Estimated by a model fitted to DFT

compound, symmetry, case, method, remark, result
wurtzite AlN, P63mc, C on N's site next to Zn on Al's site, ML-estimated HSE06, shallow levels aren't counted, transition level above valence band (+2/0) 1.11 eV
monoclinic hafnium oxide, -, Nb_Hf-Ni_i complex, surrogate HSE06, shallow levels aren't counted, transition level above valence band (+3/+2) 2.04 eV